Machine-learning estimates, not calculations

crystal, space group, case, theory, remark, result
monoclinic ZrO2, P21/c, Be on Zr's site next to W on Zr's site, estimated hybrid DFT (HSE06), shallow levels aren't counted, (0/-) acceptor level above the valence band 3.47 eV
cubic BAs, F-43m, N on As's site next to Nb on B's site, ML-estimated hybrid DFT (HSE06), -, complex binding energy for (N_{As}-Nb_{B})^{0} from N_{As}^{0} + Nb_{B}^{0} (energy cost of separating the pair) 1.45 eV
w-aluminum nitride, -, nearest-neighbor Ca_{Al}–Sn_{Al} pair, ML-hybrid DFT (HSE06), shallow levels aren't counted, (2+/+) double donor level above the valence band 0.11 eV
YF3, Pnma, "Hf migration by the interstitial mechanism, orthorhombic, charge +4", surrogate hybrid DFT (HSE06), -, migration barrier 2.26 eV
HfSiO4 (hafnium orthosilicate), "I41/amd, tetragonal", nearest-neighbor S_{O}–Zn_{Si} pair, surrogate hybrid DFT (HSE06), -, complex binding energy for neutral defects (energy cost of separating the pair) 3.43 eV
rutile (titania), -, nearest-neighbor Nb_{Ti}–K_{i} pair, ML-predicted hybrid DFT (HSE06), -, complex binding energy for Fermi level in the middle of the gap (energy cost of separating the pair) -0.04 eV
alpha-aluminum oxide, "R-3c, rhombohedral", nearest-neighbor Y_{Al}–F_{i} pair, ML-predicted hybrid DFT (HSE06), shallow levels aren't counted, (2+/+) double donor level above the valence band 0.02 eV
diamond cubic silicon, "Fd-3m, cubic", nearest-neighbor Co_{i}–Si_{i} pair, ML-hybrid DFT (HSE06), shallow levels aren't counted, (0/-) acceptor level above the valence band 0.95 eV
monoclinic hafnia, "P21/c, monoclinic", pair made of F replacing O and interstitial vanadium, ML-predicted hybrid DFT (HSE06), shallow levels aren't counted, (4+/3+) transition level above the valence band 2.24 eV
zinc-blende Si0.5Ge0.5, -, "nearest-neighbor In_{Si}–V_{Si} pair, alloy in an ordered configuration", surrogate hybrid DFT (HSE06), -, complex binding energy for neutral defects (energy cost of separating the pair) 0.7 eV
GaAs, F-43m, "F migration by the vacancy mechanism, zinc-blende, on As's site, paired with a vacancy of As, charge -1", ML-DFT (r2SCAN), -, migration barrier 2.49 eV
A-lanthana, -, nearest-neighbor C_{O}–Be_{i} pair, ML-estimated hybrid DFT (HSE06), shallow levels aren't counted, (8+/6+) transition level above the valence band 2.15 eV
2H-tungsten diselenide, "P63/mmc, hexagonal", nearest-neighbor Al_{W}–Cu_{i} pair, ML-estimated hybrid DFT (HSE06), -, complex binding energy for (Al_{W}-Cu_{i})^{2-} from Al_{W}^{3-} + Cu_{i}^{+} (energy cost of separating the pair) 1.4 eV
CaF2 (calcium fluoride), "Fm-3m, cubic", nearest-neighbor Ti_{Ca}–Zn_{Ca} pair, ML-hybrid DFT (HSE06), -, complex binding energy for (Ti_{Ca}-Zn_{Ca})^{3+} from Ti_{Ca}^{2+} + Zn_{Ca}^{+} (energy cost of separating the pair) -0.22 eV
bixbyite indium(III) oxide, -, "Ru_{i} diffusion, neutral charge state", ML-DFT (r2SCAN), -, migration barrier 1.42 eV
diamond (carbon), -, nearest-neighbor B_{C}–Ni_{i} pair, ML-predicted hybrid DFT (HSE06), -, complex binding energy for (B_{C}-Ni_{i})^{0} from B_{C}^{-} + Ni_{i}^{+} (energy cost of separating the pair) 1.58 eV
2H-tungsten disulphide, -, nearest-neighbor C_{i}–F_{i} pair, surrogate hybrid DFT (HSE06), -, complex binding energy for (C_{i}-F_{i})^{+} from C_{i}^{2+} + F_{i}^{-} (energy cost of separating the pair) 1.6 eV
α-quartz silicon dioxide, -, nearest-neighbor Na_{Si}–Y_{Si} pair, ML-hybrid DFT (HSE06), -, complex binding energy for neutral defects (energy cost of separating the pair) 2.78 eV
4H-silicon carbide, "P63mc, hexagonal", nearest-neighbor Cu_{i}–O_{i} pair, ML-hybrid DFT (HSE06), shallow levels aren't counted, (+/-) transition level above the valence band 2.14 eV
HfZrO4, Pc, "F on O's site next to Si on Zr's site, an ordered alloy", ML-estimated hybrid DFT (HSE06), shallow levels aren't counted, (-/3-) transition level above the valence band 5.24 eV
cubic yttria, -, nearest-neighbor Sr_{Y}–H_{i} pair, ML-estimated hybrid DFT (HSE06), -, complex binding energy for (Sr_{Y}-H_{i})^{+} from Sr_{Y}^{0} + H_{i}^{+} (energy cost of separating the pair) 0.19 eV
alpha-quartz germania, -, nearest-neighbor Ag_{Ge}–Li_{i} pair, estimated hybrid DFT (HSE06), -, complex binding energy for (Ag_{Ge}-Li_{i})^{0} from Ag_{Ge}^{-} + Li_{i}^{+} (energy cost of separating the pair) 1.52 eV
β-gallium(III) oxide, -, nearest-neighbor Mo_{Ga}–Li_{i} pair, estimated hybrid DFT (HSE06), shallow levels aren't counted, (3+/2+) triple donor level above the valence band 1.7 eV
ZrSiO4, I41/amd, In on Si's site next to interstitial H, surrogate hybrid DFT (HSE06), -, complex binding energy for (In_{Si}-H_{i})^{2-} from In_{Si}^{-} + H_{i}^{-} (energy cost of separating the pair) -0.03 eV